Estimated by a model fitted to DFT

low quartz (SiO2), nearest-neighbor pair of an extra, interstitial K atom and substitutional Fe on the Si sublattice by ML-HSE06 → neutral-state association energy 6.53 eV
monoclinic HfO2, substitutional silicon on the oxygen sublattice next to yttrium at a hafnium site by ML-HSE06 → binding energy (Fermi level at mid-gap) 1 eV